(In2O3)0.3(Ga2O3)0.238(ZnO)0.462 glass; ML-r2SCAN+rVV10 (remark: a learned potential made the glass); modulus of elasticity in tension 104 GPa
YMnSb2 in P4/nmm, neutral Mn vacancy, Mn-rich; ML-DFT (r2SCAN); formation enthalpy 0.4 eV